ML estimates for known or invented materials:

Compound; Method; Remark; Ec − EF at the interface [eV]
YGe contact to AlAs (001); ML-r²SCAN with HSE06 band edges; this method failed a lab check; 0.5
PdGa contact to α-Ga2O3 (0001); ML-r²SCAN with HSE06 band edges; this method failed a lab check; 1.3
YC2 contact to SiGe (110); ML-r²SCAN with HSE06 band edges; this method failed a lab check; 0.7
Co2Si contact to AlN (0001); ML-r²SCAN with HSE06 band edges; this method failed a lab check; 2.5
Pt5Ga3 contact to InP (110); ML-r²SCAN with HSE06 band edges; this method failed a lab check; 0.3
CuAl2 contact to Si (110); ML-r²SCAN with HSE06 band edges; this method failed a lab check; 0.6
HfSi contact to c-BN (110); ML-r²SCAN with HSE06 band edges; this method failed a lab check; 3.2
W5Si3 contact to GaN (000-1); ML-r²SCAN with HSE06 band edges; this method failed a lab check; 0.3
Ni3Si contact to In2AsP (001); ML-r²SCAN with HSE06 band edges; this method failed a lab check; 0.0
FeCo2Si on Si(111); ML-r²SCAN with HSE06 band edges; this method failed a lab check; 0.5
NiAs contact to Ga2AsP (001); ML-r²SCAN with HSE06 band edges; this method failed a lab check; 1.2
FeCo2Ga on AlN(0001); ML-r²SCAN with HSE06 band edges; this method failed a lab check; 2.6